Crystal, Symmetry, Theory, Result
C13H12I2N4OS, P-1, ML-r²SCAN+rVV10, effective mass of holes 7 m0
H₂₄C₂₁Br₂N₂O₄, P1̄, ML-r²SCAN+rVV10, effective mass of holes 11 m0
SrAl₃Cd₃N₃O₅, Pca2₁, "ML-HSE06 with spin-orbit coupling where it matters, averaged at 300 K, over all directions", avg. mh* at the HSE06 level 1.9 m0
C₇H₄CuNO₅, P2₁/c, ML-r²SCAN+rVV10, effective mass of holes 10 m0
PbTiOsO₆ (lead titanium osmium oxide), P3̄1c, ML-r2SCAN, effective mass of holes 1.1 m0
MoWAu₄C₂O₁₂, Pnma, ML-r²SCAN+rVV10, effective mass of holes 1.7 m0
BaICl₂, C2/m, ML-r²SCAN+rVV10, effective mass of holes 2.9 m0
La₃GdZn₂O₈ (lanthanum gadolinium zinc oxide), Cm, ML-r2SCAN, effective mass of holes 1.5 m0
CsGeICl₂, Cm, ML-r²SCAN+rVV10, effective mass of holes 0.15 m0
Ba2PtHfO6, Fm-3m, ML-r2SCAN, effective mass of holes 2.5 m0
H₂CrO₄, P2₁/c, ML-r²SCAN+rVV10, effective mass of holes 7 m0
Ba₉NaZr₂Ge₃N₁₃, Immm, ML-r2SCAN, effective mass of holes 1.8 m0
C₂HO₂Br₃, C2/c, "ML-r²SCAN+rVV10, without spin-orbit coupling, averaged at 300 K, over all directions", average hole effective mass 5 m0
Na₅AgF₆ (sodium silver fluoride), C2/m, ML-r2SCAN, effective mass of holes 15 m0
BaSrCaMoO₆, P1̄, "ML-r²SCAN+rVV10, without spin-orbit coupling, averaged at 300 K, over all directions", average hole effective mass 5 m0
CaCsF6, C2/m, ML-r2SCAN, effective mass of holes 8 m0
MnLi₆O₆N₂H₆S₂F₆, P1̄, ML-r²SCAN+U+rVV10, effective mass of holes 28 m0
Ag3PdBr7, Cm, ML-r²SCAN+rVV10, effective mass of holes 1.9 m0
Cu2Sc3(SO4)2(OH)6·4H2O, P-1, ML-r2SCAN, effective mass of holes 23 m0
Mg₆Sn₅P₁₂ (magnesium tin phosphide), I4̄3m, "ML-r²SCAN+rVV10, without spin-orbit coupling, averaged at 300 K, over all directions", average hole effective mass 1.4 m0
HoBi2S4Br, P4/mmm, ML-r2SCAN, effective mass of holes 0.6 m0
ScSnSbS₅, C2/m, ML-r2SCAN, effective mass of holes 0.8 m0
KZnMoF₆ (potassium zinc molybdenum fluoride), C2/c, ML-r²SCAN+U, effective mass of holes 29 m0
Mg₃TaO₅ (magnesium tantalum oxide), P2₁/m, ML-r2SCAN, effective mass of holes 2.6 m0